CoSb$_2$P$_2$Ir in I4$_1$/amd / ML-DFT (r2SCAN) / hole effective mass 0.308 m₀